ML estimates (not first-principles results).

[ML-DD-RSH-CAM] triclinic Na₄WO₅ (No. 2), Hᵢ (remark: further charges may be stable): (0/−1) CTL above the VBM = 6.09 eV